KYS2(10-14) (R-3m) with a HfW2(110) (Fd-3m) overlayer / ML-r2SCAN+rVV10 (remark: this method failed a lab check) / ideal work of separation (W_sep): 1.70 J/m²
ZnMnS2 in No. 131 / ML-r2SCAN, quasi-harmonic to first order / average linear CTE at 300 K (r2SCAN): 4.8 10⁻⁶/K
stack of two AlSiSe3 monolayers / ML-r2SCAN+rVV10 (remark: this method failed a lab check) / work of adhesion (W_ad): 0.246 J/m²
Cd5Zn7Se8S4 in No. 1, Cu_{i} defect / an ML model of the study of a defect (r2SCAN+rVV10, against HSE06's band edges) (remark: further charges may be stable) / ΔH_f of the defect at E_F = E_VBM + E_g/2 in its most favorable growth limit: 0.95 eV
V2C(110)/Ag(111) interface / ML-r2SCAN+rVV10 (remark: this method failed a lab check) / separation work: 2.54 J/m²
MgSnN2 in No. 122, N_{i} defect / ML-DFT-HSE06 (remark: further charges may be stable) / E(0/1-) - E_VBM: 2.41 eV
La8Sc9Ga6Pd7 in No. 129 / ML-DFT-r2SCAN / B_0: 67 GPa
Fe4OP4 in No. 87 / ML-DFT-PBEsol / formation energy per atom: -0.63 eV atom⁻¹